Estimated by a model fitted to DFT

Q: What does ML-estimated r²SCAN+rVV10 give for C2/m NbAs2(20-1) on Cccm SrGa2Te4(110) (remark: this method failed a lab check: work of separation)?
A: The work of interfacial separation is 0.8 J m-2.